{"formula": "MgTiN2(010) surface", "sg": "Cc", "xc": "ML-r2SCAN+rVV10", "γ_surf [J/m2]": 1.88}
{"formula": "CuAg8(001) surface", "sg": "I4/mmm", "xc": "ML-r2SCAN", "γ_surf [J/m2]": 1.02}
{"formula": "Li2Cu3F8(100) surface", "sg": "P4_332", "xc": "ML-r2SCAN", "γ_surf [J/m2]": 0.45}
{"formula": "LaCuW2O8", "sg": "P-1", "case": "(11-2) surface", "xc": "ML-r2SCAN", "γ_surf [J/m2]": 0.56}